Be2SnSiAs4 [I-4], C-on-As substitution (CAs)
functional: ML-DFT-HSE06
remark: further charges may be stable
transition level ε(0/-) measured from the VBM: 0.04 eV

Mg6In3Ga3As4P6 [P312], P vacancy (VP)
functional: ML-r²SCAN with HSE06 band edges
remark: further charges may be stable
transition level ε(0/-) measured from the VBM: 0.75 eV

CuAlSnSe4 [I-4], Sb-on-Sn substitution (SbSn)
functional: ML-DFT-HSE06
remark: further charges may be stable
transition level ε(0/-) measured from the VBM: 1.16 eV

gallium phosphate [P3121], Cr-on-Ga substitution (CrGa)
functional: ML-DFT-HSE06
remark: further charges may be stable
transition level ε(0/-) measured from the VBM: 5.15 eV

Al4C2SeS [I-4], B-on-C substitution (BC)
functional: ML-DFT-HSE06
remark: further charges may be stable
transition level ε(0/-) measured from the VBM: 1.27 eV

MgMnS2 [P-4m2], S vacancy
functional: ML-r²SCAN with HSE06 band edges
remark: further charges may be stable
transition level ε(0/-) measured from the VBM: 3.65 eV

calcium sulfide [Fm-3m], As-on-S substitution (AsS)
functional: ML-r²SCAN with HSE06 band edges
remark: further charges may be stable
transition level ε(0/-) measured from the VBM: 1.47 eV

AgAlS2 [I-42d], S on Al's site
functional: ML-r²SCAN+rVV10 with HSE06 band edges
remark: further charges may be stable
transition level ε(0/-) measured from the VBM: 1.39 eV

Si2Se3Te [Cm], Se vacancy (VSe)
functional: ML-r²SCAN+rVV10 with HSE06 band edges
remark: further charges may be stable
transition level ε(0/-) measured from the VBM: 2.18 eV

BaSn2S3 [Pm], As on S's site
functional: ML-DFT-HSE06
remark: further charges may be stable
transition level ε(0/-) measured from the VBM: 0.10 eV

barium trimolybdate [P21/c], Co-on-Mo substitution (CoMo)
functional: ML-r²SCAN with HSE06 band edges
remark: further charges may be stable
transition level ε(0/-) measured from the VBM: 1.93 eV

tin dioxide [P42/mnm], Ni-on-Sn substitution (NiSn)
functional: ML-DFT-HSE06
remark: further charges may be stable
transition level ε(0/-) measured from the VBM: 1.39 eV

barium molybdate [I41/a], F-on-O substitution (FO)
functional: ML-r²SCAN with HSE06 band edges
remark: further charges may be stable
transition level ε(0/-) measured from the VBM: 5.25 eV

Sr7Zr(BO3)6 [R-3], Cr on Zr's site
functional: ML-r²SCAN with HSE06 band edges
remark: further charges may be stable
transition level ε(0/-) measured from the VBM: 1.89 eV

Ag3AsS4 [Pmn21], C on As's site
functional: ML-r²SCAN with HSE06 band edges
remark: further charges may be stable
transition level ε(0/-) measured from the VBM: 0.39 eV

Mg2(BO3)F [Pnma], Li on Mg's site
functional: ML-r²SCAN with HSE06 band edges
remark: further charges may be stable
transition level ε(0/-) measured from the VBM: 1.96 eV

yttrium oxide [Cmc21], O vacancy (VO)
functional: ML-DD-RSH-CAM
remark: further charges may be stable
transition level ε(0/-) measured from the VBM: 6.02 eV

Na2HfSi2O7 [P-1], Nb-on-Hf substitution (NbHf)
functional: ML-DFT-HSE06
remark: further charges may be stable
transition level ε(0/-) measured from the VBM: 5.27 eV

Ag2SnTeSe2 [Cmc21], La-on-Sn substitution (LaSn)
functional: ML-DFT-HSE06
remark: further charges may be stable
transition level ε(0/-) measured from the VBM: 0.12 eV

Ba3Ca3N2F6 [P21/m], N vacancy (VN)
functional: ML-r²SCAN+rVV10 with HSE06 band edges
remark: further charges may be stable
transition level ε(0/-) measured from the VBM: 2.93 eV

C10H6N2O6Re2 [P21/m], Mg-on-C substitution (MgC)
functional: ML-r²SCAN with HSE06 band edges
remark: further charges may be stable
transition level ε(0/-) measured from the VBM: 1.94 eV

HgBeSe2 [Pna21], Li-on-Hg substitution (LiHg)
functional: ML-r²SCAN with HSE06 band edges
remark: further charges may be stable
transition level ε(0/-) measured from the VBM: 0.06 eV

SrMgP3O2N5 [P21/c], Si-on-N substitution (SiN)
functional: ML-r²SCAN with HSE06 band edges
remark: further charges may be stable
transition level ε(0/-) measured from the VBM: 2.84 eV

AgGa2AsSe2 [I-4m2], N-on-Se substitution (NSe)
functional: ML-DFT-HSE06
remark: further charges may be stable
transition level ε(0/-) measured from the VBM: 0.29 eV